Values estimated by a neural network for possibly hypothetical materials.

compound  space group  system  method  remark  result
Sr₂Pt₄In₃Bi  P4̄m2  -  ML-r2SCAN  -  free-carrier plasma frequency 4.0 eV
YbSc₂N₂  P3̄m1  neutral vacancy on the N sublattice, N-rich conditions  ML-r2SCAN  -  E_form 4.9 eV
amorphous Sn31Te55S14  -  -  ML-r²SCAN with HSE06's shift  a learned potential made the glass; this method failed a lab check  estimated Tauc band gap 0.4 eV
amorphous Si46Sr28Y26 oxynitride with 35% N  -  -  ML-r2SCAN  a learned potential made the glass  estimated E_g including tail states 3.1 eV
Ca₅SeS₄  R3̄m  -  ML-r2SCAN  -  ε_elec from r2SCAN 4.7
Cr (chromium)  Im3̄m  dilute limit of Rh doping  ML-r2SCAN  -  enthalpy of dissolution of the solute from its elemental form 0.2 eV
Be₂SnSiP₄  I4̄  paired Si-on-Sn and Sn-on-Si antisites, charge: 0  ML-r²SCAN+rVV10  -  E_f (close antisite pair) -0.1 eV
NiAu₆Zn₅  Immm  -  ML-r2SCAN  -  free-carrier plasma frequency 7.0 eV
C18H6F6N2S4  P21/c  N vacancy  ML-DD-RSH-CAM  further charges may be stable  (+1/0) charge transition level above the VBM 0.5 eV
Nb  Im-3m  dilute Si solute  ML-r2SCAN  -  enthalpy of dissolution of the solute from its elemental form -1.1 eV
interface of InP with InGaSb (50% In) grown on InP(001)  -  -  ML-HSE06 + spin-orbit coupling  this method failed a lab check  valence band offset E_v(first layer) − E_v(second layer) -1.4 eV
BiSbSe₃  Pmm2  (001) surface plane  ML-r²SCAN+rVV10  -  surface energy σ 0.2 J/m^2
crystalline IrNi/a-ZrO₂  -  -  ML-r2SCAN  a learned potential made the glass  rigid work of separation 1.6 J/m^2
TiZr₂N₃  P3̄m1  -  ML-PBEsol  -  bulk resistivity at room temperature 17 uOhm cm
crystalline MoVN₂/a-HfSiO₄  -  -  ML-r2SCAN  a learned potential made the glass; this method failed a lab check  eWF 4.2 eV
amorphous Ga44Sn34In22 oxide  -  -  ML-r²SCAN+rVV10  a learned potential made the glass  gravimetric density 6.2 g/cm3
Ti (titanium)  P6/mmm  dilute limit of Mo doping  ML-r2SCAN  -  enthalpy of dissolution of the solute from its elemental form 0.5 eV
melt-quenched amorphous Si₁₂As₅₁Se₃₇ (at.%)  -  -  ML-r²SCAN+D3  a learned potential made the glass  formation energy -0.1 eV per atom
Cd(0001) bonded to Si₂N₂O(110) (sinoite structure)  -  -  ML-r²SCAN+rVV10  this method failed a lab check  interfacial cleavage energy 1.0 J/m^2
RbWSbO₆  Ima2  -  ML-r2SCAN  -  ε_elec from r2SCAN 3.9
Ba₃YTi₃AsO₁₂  P2₁/c  -  ML-r2SCAN  -  electron effective mass m* 4 m0
Cu₂WO₅  C2/m  -  ML-r²SCAN and HSE06  -  high-frequency dielectric constant ε_∞ 3.7
R3̄m NaHF₂(011̄2)/F4̄3m SiGe(110)  -  -  ML-r²SCAN+rVV10 with HSE06 band edges  -  valence band offset E_v(film) − E_v(substrate) -6.5 eV
P2₁/c MoO₂(101̄)/C2/c Nb₂O₅(100) junction  -  -  ML-r²SCAN+rVV10  this method failed a lab check  work of separation (WoS) 2.3 J/m^2
amorphous Si84Sr16 oxide  -  -  ML-r²SCAN+rVV10  a learned potential made the glass  gravimetric density 2.7 g/cm3
AgBe2AlS4  P-1  -  ML-r2SCAN  without LO-TO splitting  maximum zone-center phonon frequency (no LO-TO splitting) 589 cm^-1
Sr₆Zr₂SnO₁₀S₂  P1̄  -  ML-r2SCAN  -  formation enthalpy -3.0 eV per atom
Rb₂K₂ZrPo₄  Pnma  -  ML-HSE06  -  estimated band gap 2.4 eV
Sc₃ZrTe₂  I4/mmm  (103) surface plane  ML-r²SCAN+rVV10  -  electron work function 3.4 eV
TlGaSe₂ (thallium gallium diselenide)  C2/m  -  ML-r²SCAN+rVV10  without LO-TO splitting  maximum zone-center phonon frequency (no LO-TO splitting) 277 cm^-1
CsYSiO₄  P2₁/m  (102̄) surface plane  ML-r2SCAN  -  ionisation energy 4.5 eV
amorphous Si85Zn11Ti4 oxide  -  -  ML-r²SCAN+rVV10  a learned potential made the glass  Young's modulus E 62 GPa